# Predictions of a model fitted to DFT for real and hypothetical materials

With ML-r²SCAN+U, we obtain for Ga2GeO5 (No. 2) a vibrational free energy F_vib at T = 100 K of 74.7 meV/atom.
With ML-r2SCAN, we obtain for Ba2Cu(BO3)2 (No. 14) a vibrational free energy F_vib at T = 100 K of 81.2 meV/atom.
Calculations on KTl3S4O12F4 (Cc) with ML-r2SCAN yield a vibrational free energy F_vib at T = 100 K of 71.1 meV/atom.
Calculations on C13H17Cl2NO (P21) with ML-r²SCAN+rVV10 yield a vibrational free energy F_vib at T = 100 K of 207.0 meV/atom.
With ML-r2SCAN, we obtain for BaSrNbBiO6 (No. 14) a vibrational free energy F_vib at T = 100 K of 45.1 meV/atom.
With ML-r2SCAN, we obtain for Sr3CaSi4O12 (No. 5) a vibrational free energy F_vib at T = 100 K of 80.3 meV/atom.
Calculations on Ni2TiSi (P4/mmm) with ML-r2SCAN yield a vibrational free energy F_vib at T = 100 K of 36.7 meV/atom.
Calculations on Bi2Ga2La2O9 (No. 38) with ML-r2SCAN yield a vibrational free energy F_vib at T = 100 K of 52.5 meV/atom.
With ML-r2SCAN, we obtain for LiGeB6 (No. 64) a vibrational free energy F_vib at T = 100 K of 107.9 meV/atom.
Calculations on AgCr2Te4 (No. 227) with ML-r²SCAN+rVV10 yield a vibrational free energy F_vib at T = 100 K of 18.0 meV/atom.
With ML-r²SCAN+rVV10, we obtain for C10H12O14La2 (No. 2) a vibrational free energy F_vib at T = 100 K of 176.8 meV/atom.
With ML-r2SCAN, we obtain for Ca4Gd2Ta2Se3O9 (No. 4) a vibrational free energy F_vib at T = 100 K of 48.4 meV/atom.